# Values estimated by a neural network (not first-principles results)

We ran ML-DFT (r2SCAN) on Os₃Mo in contact with a-ZrO₂ (remark: a learned potential made the glass; this method failed a lab check) and found that its effective work function is 4.4 eV.